Machine-learning estimates, not calculations

With ML-predicted r2SCAN+rVV10, we obtain for PdGa (110) (P2_13)/CsPbF3 (100) (Pm-3m) (remark: this method failed a lab check: work of separation) a work of separation of 0.64 J/m². Calculations on ZrGe2 (010) (Cmcm)/Pd7Se4 (100) (P2_12_12) with ML-predicted r2SCAN+rVV10 yield a work of separation of 2.87 J/m². Calculations on R-3m Ba3P2O8(0001) on R-3 La4Ti3O12(0001) with ML-predicted r2SCAN+rVV10 yield a work of separation of 1.39 J/m². Calculations on Bi2SiO5 (110) (Cmc2_1)/CaSnO3 (10-14) (R-3) with ML-predicted r2SCAN+rVV10 yield a work of separation of 1.15 J/m². Calculations on HfSi (210) (Pnma)/Cr3Si (100) (Pm-3n) with ML-predicted r2SCAN+rVV10 yield a work of separation of 3.47 J/m². With ML-predicted r2SCAN+rVV10, we obtain for La2O2S (01-11) (P-3m1)/MgSiN2 (100) (Pna2_1) a work of separation of 1.43 J/m². With ML-predicted r2SCAN+rVV10, we obtain for ZrN (100) (Fm-3m)/Cu2HgSiS4 (110) (Pmn2_1) (remark: this method failed a lab check: work of separation) a work of separation of 1.19 J/m². With ML-predicted r2SCAN+rVV10, we obtain for R-3m Bi(01-15) on Fm-3m PtIn2(111) a work of separation of 1.02 J/m². With ML-predicted r2SCAN+rVV10, we obtain for P-3m1 Pr2O3(0001) on R-3m KDyS2(0001) a work of separation of 0.42 J/m². With ML-predicted r2SCAN+rVV10, we obtain for Er (0001) (P6_3/mmc)/NbFeSb (110) (F-43m) (remark: this method failed a lab check: work of separation) a work of separation of 3.08 J/m². Calculations on I4/mmm NbGa3(001) on Pm-3m Ba3SnO(100) with ML-predicted r2SCAN+rVV10 yield a work of separation of 1.69 J/m². With ML-predicted r2SCAN+rVV10, we obtain for P4/mmm BaNb4O6(100) on Amm2 BaTiO3(100) (remark: this method failed a lab check: work of separation) a work of separation of 3.66 J/m². Calculations on Pm-3m FeCo(110) on P63/mmc WS2(0001) with ML-predicted r2SCAN+rVV10 (remark: this method failed a lab check: work of separation) yield a work of separation of 1.13 J/m². Calculations on CdF2 (111) (Fm-3m)/SnSe2 (0001) (P-3m1) with ML-predicted r2SCAN+rVV10 yield a work of separation of 0.37 J/m². With ML-predicted r2SCAN+rVV10, we obtain for Y2C (0001) (R-3m)/BaBr2 (101) (Pnma) (remark: this method failed a lab check: work of separation) a work of separation of 0.81 J/m². Calculations on ScAlN2 (010) (Pmc2_1) [wurtzite (10-10)]/KPrO2 (10-14) (R-3m) with ML-predicted r2SCAN+rVV10 yield a work of separation of 1.09 J/m². Calculations on Sn (100)/CuAl2-structured Ta2Si (112) with ML-predicted r2SCAN+rVV10 (remark: this method has passed no lab check, and failed one on pairs that react) yield a work of separation of 2.37 J/m². Calculations on Hf3AlN (001) (Cmcm)/C (111) (Fd-3m) with ML-predicted r2SCAN+rVV10 (remark: this method failed a lab check: work of separation) yield a work of separation of 5.46 J/m². Calculations on Ti5Si3 (10-11) (P6_3/mcm)/Ba2ZnSb2 (011) (Ibam) with ML-predicted r2SCAN+rVV10 (remark: this method failed a lab check: work of separation) yield a work of separation of 1.99 J/m². With ML-predicted r2SCAN+rVV10, we obtain for La (0001) (P6_3/mmc)/YbPd (110) (Pm-3m) a work of separation of 1.99 J/m². With ML-predicted r2SCAN+rVV10, we obtain for P21/m ZrSe3(001) on R-3c LaAlO3(10-14) a work of separation of 0.43 J/m². With ML-predicted r2SCAN+rVV10, we obtain for Sc (0001)/Re-terminated rhenium diboride-structured ReB2 (0001) (remark: this method has passed no lab check, and failed one on pairs that react) a work of separation of 4.47 J/m². Calculations on Al(001) on Si2N2O(110) (sinoite structure) with ML-predicted r2SCAN+rVV10 (remark: this method failed its lab check) yield a work of separation of 1.58 J/m². Calculations on P-6m2 MoC(11-20) on I4/mcm Ta2Ni(211) with ML-predicted r2SCAN+rVV10 yield a work of separation of 5.2 J/m². Calculations on Mo2N (001) (I4_1/amd)/Ta2Se (001) (P4/nmm) with ML-predicted r2SCAN+rVV10 yield a work of separation of 1.13 J/m². Calculations on Pm-3m FeNi3(110) on C2/m SrBi2O4(100) with ML-predicted r2SCAN+rVV10 (remark: this method failed a lab check: work of separation) yield a work of separation of 1.33 J/m². With ML-predicted r2SCAN+rVV10, we obtain for Fm-3m Co(110) on Im-3m Ir3Ge7(110) a work of separation of 3.34 J/m². With ML-predicted r2SCAN+rVV10, we obtain for Ni3Si (100) (Pm-3m)/Pd (111) (Fm-3m) a work of separation of 4.73 J/m². With ML-predicted r2SCAN+rVV10, we obtain for Pt2Si (101) (I4/mmm)/ScNbO4 (010) (P2/c) (remark: this method failed a lab check: work of separation) a work of separation of 0.73 J/m². Calculations on CaTi2O4 (001) (Cmcm)/RhSi (100) (P2_13) with ML-predicted r2SCAN+rVV10 yield a work of separation of 1.83 J/m². Calculations on MoO2 (100) (P4_2/mnm)/La4Ti3O12 (0001) (R-3) with ML-predicted r2SCAN+rVV10 (remark: this method failed a lab check: work of separation) yield a work of separation of 0.97 J/m². With ML-predicted r2SCAN+rVV10, we obtain for Pm-3m ScAl3(111) on P21/c MoO2(10-1) a work of separation of 2.8 J/m².